Output of a DFT surrogate for materials that may not exist.

Compound, Space group, Method, 400–700 nm absorption cross section per volume of a sphere in water in the small-particle limit [μm²/μm³]
Rh-Pt compound RhPt8, "I4/mmm, No. 139", ML-DFT (r2SCAN), 10.6